Properties predicted by machine learning for real and hypothetical materials

Task: estimate the ML-r2SCAN meta-GGA result for ZrNb2C3 [P-3m1].
Answer: longitudinal wave speed cL 8.69 km s⁻¹